Output of a DFT surrogate for materials that may not exist.

RbNdSb2O7 (P4/mmm, #123) by ML-HSE => refractive index 1.8